ML-HSE06 with spin–orbit coupling predicts that the interface of Al<sub>0.9375</sub>In<sub>0.0625</sub>N with Ga<sub>0.9375</sub>Al<sub>0.0625</sub>N grown on ZnO(0001) (remark: this method failed a lab check) has an electron barrier from the first layer into the second of -0.91 eV.
ML-HSE06 with spin–orbit coupling gives the interface of Ga<sub>0.25</sub>In<sub>0.75</sub>As with InSb<sub>0.5625</sub>P<sub>0.4375</sub> grown on GaSb(110) (remark: this method failed a lab check) an electron barrier from the first layer into the second of 0.64 eV.
ML-HSE06 with spin–orbit coupling gives the interface of InP<sub>0.625</sub>As<sub>0.375</sub> with Al<sub>0.9375</sub>Ga<sub>0.0625</sub>As<sub>0.25</sub>Sb<sub>0.75</sub> grown on In<sub>0.9375</sub>Ga<sub>0.0625</sub>As(110) (remark: this method failed a lab check) an electron barrier from the first layer into the second of 1.09 eV.
ML-HSE06 with spin–orbit coupling gives the interface of Ga<sub>0.9375</sub>In<sub>0.0625</sub>Sb with AlSb<sub>0.875</sub>As<sub>0.125</sub> grown on Al<sub>0.4375</sub>Ga<sub>0.5625</sub>Sb(001) (remark: this method failed a lab check) an electron barrier from the first layer into the second of 0.49 eV.
ML-HSE06 with spin–orbit coupling predicts that the interface of In<sub>0.5625</sub>Ga<sub>0.4375</sub>As<sub>0.0625</sub>Sb<sub>0.9375</sub> with MgTe<sub>0.3125</sub>Se<sub>0.6875</sub> grown on InAs(001) (remark: this method failed a lab check) has an electron barrier from the first layer into the second of 0.66 eV.
ML-HSE06 with spin–orbit coupling predicts that In0.6875Ga0.3125Sb/In0.25Al0.75P on GaSb(001) (remark: this method failed a lab check) has an electron barrier from the first layer into the second of -0.11 eV.
ML-HSE06 with spin–orbit coupling predicts that the interface of Ge with Ge<sub>0.0625</sub>Si<sub>0.9375</sub> grown on GaAs(110) (remark: this method failed a lab check) has an electron barrier from the first layer into the second of -0.42 eV.
ML-HSE06 with spin–orbit coupling predicts that the interface of In<sub>0.125</sub>Al<sub>0.5</sub>Ga<sub>0.375</sub>As with Ga<sub>0.4375</sub>Al<sub>0.5625</sub>As grown on GaAs(001) (remark: this method failed a lab check) has an electron barrier from the first layer into the second of 0.03 eV.
ML-HSE06 with spin–orbit coupling predicts that the interface of Ge with Ge<sub>0.15625</sub>Si<sub>0.84375</sub> grown on Si(001) (remark: this method failed a lab check) has an electron barrier from the first layer into the second of -0.35 eV.
ML-HSE06 with spin–orbit coupling gives the interface of MgSe with InP grown on InP(001) (remark: this method failed a lab check) an electron barrier from the first layer into the second of -0.79 eV.
ML-HSE06 with spin–orbit coupling predicts that the interface of InP<sub>0.875</sub>As<sub>0.125</sub> with Al<sub>0.5</sub>In<sub>0.5</sub>As grown on InAs(001) (remark: this method failed a lab check) has an electron barrier from the first layer into the second of 0.23 eV.
ML-HSE06 with spin–orbit coupling predicts that In0.125Ga0.875As/In0.25Al0.5625Ga0.1875As0.75P0.25 on In0.125Ga0.875As(001) (remark: this method failed a lab check) has an electron barrier from the first layer into the second of 0.49 eV.
ML-HSE06 with spin–orbit coupling predicts that the interface of Cd<sub>0.4375</sub>Zn<sub>0.5625</sub>Se with MgTe<sub>0.0625</sub>Se<sub>0.9375</sub> grown on GaAs(001) (remark: this method failed a lab check) has an electron barrier from the first layer into the second of 0.79 eV.
ML-HSE06 with spin–orbit coupling gives the interface of InP with In<sub>0.5625</sub>Al<sub>0.1875</sub>Ga<sub>0.25</sub>As grown on GaAs(001) (remark: this method failed a lab check) an electron barrier from the first layer into the second of -0.07 eV.
ML-HSE06 with spin–orbit coupling predicts that the interface of InAs with CdS<sub>0.25</sub>Se<sub>0.6875</sub>Te<sub>0.0625</sub> grown on AlSb(110) (remark: this method failed a lab check) has an electron barrier from the first layer into the second of 0.36 eV.
ML-HSE06 with spin–orbit coupling predicts that the interface of Zn<sub>0.875</sub>Cd<sub>0.0625</sub>Mg<sub>0.0625</sub>Se with Zn<sub>0.625</sub>Hg<sub>0.375</sub>S grown on AlP(001) (remark: this method failed a lab check) has an electron barrier from the first layer into the second of -0.77 eV.
ML-HSE06 with spin–orbit coupling predicts that the interface of Ge with Ga<sub>0.9375</sub>Al<sub>0.0625</sub>As grown on AlAs<sub>0.625</sub>P<sub>0.375</sub>(001) (remark: this method failed a lab check) has an electron barrier from the first layer into the second of 0.00 eV.
ML-HSE06 with spin–orbit coupling gives the interface of Ga<sub>0.375</sub>Al<sub>0.625</sub>As with AlAs grown on In<sub>0.0625</sub>Al<sub>0.9375</sub>As(001) (remark: this method failed a lab check) an electron barrier from the first layer into the second of -0.20 eV.
ML-HSE06 with spin–orbit coupling predicts that AlAs0.9375P0.0625/GaAs on In0.125Al0.875Sb(001) (remark: this method failed a lab check) has an electron barrier from the first layer into the second of -0.52 eV.
ML-HSE06 with spin–orbit coupling predicts that the interface of Ga<sub>0.125</sub>In<sub>0.875</sub>As with Si<sub>0.5</sub>Ge<sub>0.375</sub>Sn<sub>0.125</sub> grown on GaAs(001) (remark: this method failed a lab check) has an electron barrier from the first layer into the second of 0.50 eV.
ML-HSE06 with spin–orbit coupling gives Ge/Si0.15625Ge0.84375 on Si0.5Ge0.5(110) (remark: this method failed a lab check) an electron barrier from the first layer into the second of 0.01 eV.
ML-HSE06 with spin–orbit coupling gives the interface of Ge with In<sub>0.125</sub>Al<sub>0.0625</sub>Ga<sub>0.8125</sub>As grown on GaAs(001) (remark: this method failed a lab check) an electron barrier from the first layer into the second of -0.08 eV.
ML-HSE06 with spin–orbit coupling gives the interface of Ga<sub>0.5</sub>In<sub>0.5</sub>P with AlAs grown on GaAs<sub>0.375</sub>P<sub>0.625</sub>(001) (remark: this method failed a lab check) an electron barrier from the first layer into the second of -0.30 eV.
ML-HSE06 with spin–orbit coupling gives In0.3125Al0.0625Ga0.625As0.8125Sb0.1875/AlAs0.25Sb0.75 on InP(001) (remark: this method failed a lab check) an electron barrier from the first layer into the second of 0.70 eV.
ML-HSE06 with spin–orbit coupling predicts that GaAs0.125Sb0.875/In0.125Al0.125Ga0.75As on InP(001) (remark: this method failed a lab check) has an electron barrier from the first layer into the second of -0.52 eV.
ML-HSE06 with spin–orbit coupling gives Si0.75Ge0.25/Zn0.75Cd0.25Se on MgS(001) (remark: this method failed a lab check) an electron barrier from the first layer into the second of 0.10 eV.
ML-HSE06 with spin–orbit coupling gives the interface of Ge with Zn<sub>0.875</sub>Mg<sub>0.125</sub>S<sub>0.6875</sub>Te<sub>0.3125</sub> grown on Ge(110) (remark: this method failed a lab check) an electron barrier from the first layer into the second of 0.11 eV.
ML-HSE06 with spin–orbit coupling predicts that Si0.6875Ge0.3125/Si0.875Ge0.125 on Ge(110) (remark: this method failed a lab check) has an electron barrier from the first layer into the second of -0.12 eV.
ML-HSE06 with spin–orbit coupling predicts that the interface of Al<sub>0.3125</sub>In<sub>0.6875</sub>As with In<sub>0.5625</sub>Ga<sub>0.4375</sub>As<sub>0.875</sub>P<sub>0.125</sub> grown on GaSb(001) (remark: this method failed a lab check) has an electron barrier from the first layer into the second of -0.26 eV.
ML-HSE06 with spin–orbit coupling gives In0.375Ga0.625N/Al0.3125Ga0.6875N on GaN(0001) (remark: this method failed a lab check) an electron barrier from the first layer into the second of 1.31 eV.
ML-HSE06 with spin–orbit coupling predicts that the interface of Ga<sub>0.5</sub>In<sub>0.5</sub>Sb with Al<sub>0.625</sub>In<sub>0.375</sub>Sb grown on In<sub>0.875</sub>Al<sub>0.125</sub>As(001) (remark: this method failed a lab check) has an electron barrier from the first layer into the second of 0.41 eV.
ML-HSE06 with spin–orbit coupling gives the interface of Ga<sub>0.5625</sub>In<sub>0.4375</sub>P with GaSb<sub>0.5</sub>P<sub>0.5</sub> grown on Ge(001) (remark: this method failed a lab check) an electron barrier from the first layer into the second of 0.19 eV.